Calculated results with some random noise added

compound; space group; system; theory; remark; result
monoclinic ZrO2; -; Si-O pair (Si_Zr–O_i); approximate DFT-HSE06; -; (-2/0) thermodynamic transition level above the valence band edge 2.11 eV
diamond cubic Si; Fd-3m; vacancy-Li pair (V_Si–Li_i); approximate DFT-HSE06; the atom fills the vacancy; (-2/-1) thermodynamic transition level above the valence band edge 0.8 eV
α-Al2O3; -; C-Ti pair (C_O–Ti_Al); approximate DFT-HSE06; C_O–Ti_Al(-3) has rearranged away from the named sites; (-3/-2) thermodynamic transition level above the valence band edge 7.47 eV
beta-SiC; -; Al-Al pair (Al_Si–Al_Si); approximate DFT-HSE06; -; (-1/0) thermodynamic transition level above the valence band edge -0.12 eV